Machine-learning estimates, not calculations

{"formula": "monoclinic HfO2", "sg": "P21/c", "case": "N on O's site next to interstitial Na", "xc": "ML-estimated DFT-HSE06", "binding energy E_b for N_O^••••• + Na_i^• -> (N_O–Na_i)^•••••• (energy cost of separating the pair) [eV]": -0.49}